ML-r2SCAN predicts that CeSr2H8 [#71] has a distance to the next conduction band of 0.1 eV.
ML-r2SCAN+rVV10 gives Be3MgCsAs3 [#25] a distance to the next conduction band of 0.5 eV.
ML-r2SCAN predicts that RbCaH2Se2O6Cl [#13] has a distance to the next conduction band of 0.0 eV.
ML-r2SCAN+rVV10 gives ScLaI6 [#5] a distance to the next conduction band of 0.0 eV.
ML-r2SCAN+rVV10 gives B10H12N6O [#15] a distance to the next conduction band of 0.0 eV.
ML-r2SCAN predicts that ordered Sn0.75Si0.25Se [#26] has a distance to the next conduction band of 0.2 eV.
ML-r2SCAN predicts that HfZnN2 [#166] has a distance to the next conduction band of 2.2 eV.
ML-r2SCAN+rVV10 gives In3As3H22C20Se8N11 [Pc] a distance to the next conduction band of 0.1 eV.
ML-r2SCAN gives PdSr2H4 [#62] a distance to the next conduction band of 0.0 eV.
ML-r2SCAN+rVV10 gives Sn15H18O2S [P21] a distance to the next conduction band of 0.0 eV.
ML-r2SCAN+rVV10 gives KZn2Br5 [P21/m] a distance to the next conduction band of 0.7 eV.
ML-r2SCAN gives ordered Na0.5Li2.5NbSi4O12 [#1] a distance to the next conduction band of 0.1 eV.
ML-r2SCAN gives CuNd2TlS4 [#134] a distance to the next conduction band of 0.0 eV.
ML-r2SCAN+rVV10 predicts that MgS2O6·6H2O [P-1] has a distance to the next conduction band of 1.8 eV.
ML-r2SCAN+rVV10 predicts that C16H11IOTe [#2] has a distance to the next conduction band of 0.1 eV.
ML-r2SCAN predicts that AlAsS2O8 [#217] has a distance to the next conduction band of 0.1 eV.
ML-r2SCAN+rVV10 gives Al2Te2BrCl [Cm] a distance to the next conduction band of 0.7 eV.
ML-r2SCAN+rVV10 gives dirubidium selenide [#225] a distance to the next conduction band of 3.0 eV.
ML-r2SCAN gives RbCd2P5O15 [Pc] a distance to the next conduction band of 0.8 eV.
ML-r2SCAN gives calcium fluorotitanate [#225] a distance to the next conduction band of 0.0 eV.
ML-r2SCAN predicts that Ga2CaSr2O6 [#139] has a distance to the next conduction band of 1.8 eV.
ML-r2SCAN+rVV10 gives CdFr2Cl3F [#71] a distance to the next conduction band of 1.9 eV.
ML-r2SCAN gives Ga2CaTeO6 [#15] a distance to the next conduction band of 0.1 eV.
ML-r2SCAN+rVV10 gives C4H8Cl2P8Cu [#2] a distance to the next conduction band of 0.1 eV.
ML-r2SCAN+rVV10 predicts that C9H11Br2AsO2 [#2] has a distance to the next conduction band of 0.0 eV.
ML-r2SCAN gives In2CdNpKF8 [#143] a distance to the next conduction band of 1.3 eV.
ML-r2SCAN+rVV10 gives P6H8F5NS [#2] a distance to the next conduction band of 0.1 eV.
ML-r2SCAN predicts that Cu2KAsS3 [#2] has a distance to the next conduction band of 0.2 eV.
ML-r2SCAN+rVV10 predicts that Ag2AlBr5 [C2/c] has a distance to the next conduction band of 1.1 eV.
ML-r2SCAN+rVV10 gives Mg3O2S [#26] a distance to the next conduction band of 1.7 eV.
ML-r2SCAN+rVV10 gives LiCs2SbI6 [#225] a distance to the next conduction band of 1.0 eV.
ML-r2SCAN predicts that Ca3S2O10H2 [#96] has a distance to the next conduction band of 0.8 eV.